# A fitted model's guesses for real and hypothetical materials

amorphous S73As18Ge9 was studied in ML-r2SCAN+D3 (remark: a learned potential made the glass), where its formation energy per atom (ΔE_f) equals -0.08 eV atom⁻¹.
Within ML-r2SCAN with HSE06 band edges, a NiAl/Si (100) Schottky contact, with Se segregation (remark: this method failed a lab check) is found to have an electron barrier height of 0.36 eV.